Estimates from a network trained on simulations (not calculations):

Within ML-r2SCAN, against HSE06's band edges, the ruthenium interstitial (Ru_i) in cadmium zinc selenide CdZn3Se4 (P-43m, cubic) is found to have an ionization energy of the deepest defect level, measured from the nearer band edge of 0.77 eV. Within ML-r2SCAN, against HSE06's band edges, substitutional calcium on the neodymium site (Ca_Nd) in Nd2NHF2 (Ibam, orthorhombic) (remark: 4f levels left out) is found to have an ionization energy of the deepest defect level, measured from the nearer band edge of 1.10 eV. Within ML-r2SCAN, against HSE06's band edges, N on Se's site in CsKSrSe2 (P-31m) is found to have an ionization energy of the deepest defect level, measured from the nearer band edge of 1.14 eV. Substitutional aluminum on the silicon site (Al_Si) in Zn2SiO4-I was studied in ML-r2SCAN, against HSE06's band edges, where its ionization energy of the deepest defect level, measured from the nearer band edge equals 1.86 eV.